formula & symmetry & method & sub-bandgap reflectance \\
\hline
BiTa3O9 (bismuth tantalum oxide) & C2/m & ML-r2SCAN and PBEsol & 0.178 \\